Surrogate-model predictions

According to ML-HSE, Zn substituting for Ge neighboring W substituting for Ge in rutile GeO2 has a binding energy of the complex ((W_Ge–Zn_Ge)^-1 formed from W_Ge^+1 + Zn_Ge^-2, positive = bound) of 1.2 eV.
At the estimated HSE level, migration of the P interstitial in anatase TiO2 (q=+3) shows a migration barrier of 1.73 eV.